formula  theory  shortest distance across the interface [angstrom]
CoSi2(111) on a Ta3N5(001) substrate  ML-r²SCAN+rVV10  1.8
In4Se3(010) on a PbZrO3(100) substrate  ML-r²SCAN+rVV10  2.2
P63/mmc Nb4AlC3(0001) on Fm-3m Al(100)  ML-r²SCAN+rVV10  2.7
CaCd2P2(10-11) on a LaSF(001) substrate  ML-r²SCAN+rVV10  2.7
F-43m AlSb(100) on Pm-3m HfRu(110)  ML-r²SCAN+rVV10  2.5
AlSb(111)B on a Cu(110) substrate, coincidence cell 4  ML-r²SCAN+rVV10  2.3
cubic SrZrO3(100) on a TaB2(0001) substrate  ML-r²SCAN+rVV10  2.1
FeAs2(101) on a Cu(100) substrate  ML-r²SCAN+rVV10  2.3
rhombohedral Ga2O3(01-12) on a BaHfN2(001) substrate  ML-r²SCAN+rVV10  2.0
Ccce AuSn4(001) on P-6m2 GaSe(0001)  ML-r²SCAN+rVV10  3.4
Nb3Si(100) on a TiN(100) substrate, coincidence cell 2  ML-r²SCAN+rVV10  2.1
NbRh3(100) on an In4Se3(010) substrate  ML-r²SCAN+rVV10  2.5
Im-3m Ta(111) on Pmc21 AlGaN2(100) [wurtzite (11-20)]  ML-r²SCAN+rVV10  2.0
Bi(0001) on an Y2SiO5(10-1) substrate  ML-r²SCAN+rVV10  2.8
Ru(0001) on a monoclinic MoO2(10-1) substrate  ML-r²SCAN+rVV10  2.0
Pt(100) on a PbBr2(100) substrate, coincidence cell 4  ML-r²SCAN+rVV10  2.4
ZnO(10-10) on a K2PtCl4(111) substrate  ML-r²SCAN+rVV10  2.4
fcc Co(100) on a Pd13Te3(100) substrate  ML-r²SCAN+rVV10  2.5
Ir(110) on an InAs(100) substrate  ML-r²SCAN+rVV10  2.4
PtF4(010) on a WSe2(0001) substrate  ML-r²SCAN+rVV10  2.8
Ca(111) on a Zr3GeO8(001) substrate  ML-r²SCAN+rVV10  2.2
Ti3AlC(100) on a Ba2ZnO3(010) substrate  ML-r²SCAN+rVV10  1.9
hexagonal CdS(10-10) on a BiFeO3(11-20) substrate  ML-r²SCAN+rVV10  2.2
CaF2(111) on a ZnTe(110) substrate  ML-r²SCAN+rVV10  2.1